# ML estimates (not calculations)

With ML-r²SCAN, we obtain for a-ZrO2 with a Zr3Sr overlayer (remark: a learned potential made the glass) a work of separation W_sep without relaxation of 3.17 J/m².
With ML-r²SCAN, we obtain for Ru3Bi on amorphous ZrO2 with 7 O/nm² between them (remark: a learned potential made the glass) a work of separation W_sep without relaxation of 1.89 J/m².
Calculations on largely disordered Ta3Be on amorphous ZrO2 with ML-r²SCAN (remark: a learned potential made the glass) yield a work of separation W_sep without relaxation of 4.04 J/m².
With ML-r²SCAN, we obtain for a-SiO2 with a SbTa overlayer (remark: a learned potential made the glass) a work of separation W_sep without relaxation of 0.08 J/m².
Calculations on a-Al2O3 with a crystalline Nb3TiN4 overlayer with ML-r²SCAN (remark: a learned potential made the glass) yield a work of separation W_sep without relaxation of 1.22 J/m².
Calculations on a-ZrO2 with a crystalline MoSc overlayer with ML-r²SCAN (remark: a learned potential made the glass) yield a work of separation W_sep without relaxation of 4.64 J/m².
With ML-r²SCAN, we obtain for Lu3Zr on amorphous HfO2 (remark: a learned potential made the glass) a work of separation W_sep without relaxation of 4.15 J/m².
Calculations on a-HfO2 with a Pb3Pt overlayer, interfacial oxygen 4.5 nm⁻² with ML-r²SCAN (remark: a learned potential made the glass) yield a work of separation W_sep without relaxation of 2.13 J/m².
With ML-r²SCAN, we obtain for a-HfO2 with a BaOs overlayer, interfacial oxygen 2 nm⁻² (remark: a learned potential made the glass) a work of separation W_sep without relaxation of 2.31 J/m².
With ML-r²SCAN, we obtain for a-SiO2 with a SbLa overlayer (remark: a learned potential made the glass) a work of separation W_sep without relaxation of 1.28 J/m².
With ML-r²SCAN, we obtain for a-ZrO2 with an Ir3Zn overlayer (remark: a learned potential made the glass) a work of separation W_sep without relaxation of 1.76 J/m².
Calculations on crystalline W3YC4 on amorphous Al2O3 with ML-r²SCAN (remark: a learned potential made the glass) yield a work of separation W_sep without relaxation of 1.80 J/m².
Calculations on a-ZrO2 with a ReTi overlayer, interfacial oxygen 2 nm⁻² with ML-r²SCAN (remark: a learned potential made the glass) yield a work of separation W_sep without relaxation of 4.17 J/m².
With ML-r²SCAN, we obtain for a-HfO2 with a crystalline Nb3Ta overlayer (remark: a learned potential made the glass) a work of separation W_sep without relaxation of 3.03 J/m².
Calculations on a-SiO2 with a Mo3Mg overlayer with ML-r²SCAN (remark: a learned potential made the glass) yield a work of separation W_sep without relaxation of 1.47 J/m².
With ML-r²SCAN, we obtain for largely disordered Y3Pt on amorphous Al2O3 (remark: a learned potential made the glass) a work of separation W_sep without relaxation of 4.13 J/m².
With ML-r²SCAN, we obtain for a-Al2O3 with a CrPb overlayer (remark: a learned potential made the glass) a work of separation W_sep without relaxation of 0.24 J/m².
Calculations on a-HfO2 with a largely disordered Ni3Sr overlayer, interfacial oxygen 4.5 nm⁻² with ML-r²SCAN (remark: a learned potential made the glass) yield a work of separation W_sep without relaxation of 3.05 J/m².
With ML-r²SCAN, we obtain for a-ZrO2 with a crystalline Zr3Nb overlayer (remark: a learned potential made the glass) a work of separation W_sep without relaxation of 4.27 J/m².
Calculations on a-Al2O3 with a W3V overlayer, interfacial oxygen 2 nm⁻² with ML-r²SCAN (remark: a learned potential made the glass) yield a work of separation W_sep without relaxation of 2.28 J/m².
Calculations on a-HfO2 with a Ru3Mg overlayer with ML-r²SCAN (remark: a learned potential made the glass) yield a work of separation W_sep without relaxation of 2.61 J/m².
Calculations on Ti3W on amorphous ZrO2 with ML-r²SCAN (remark: a learned potential made the glass) yield a work of separation W_sep without relaxation of 4.30 J/m².
Calculations on a-ZrO2 with a Mg3Ba overlayer, interfacial oxygen 4.5 nm⁻² with ML-r²SCAN (remark: a learned potential made the glass) yield a work of separation W_sep without relaxation of 3.01 J/m².
Calculations on a-ZrO2 with an Y3Ga overlayer with ML-r²SCAN (remark: a learned potential made the glass) yield a work of separation W_sep without relaxation of 4.41 J/m².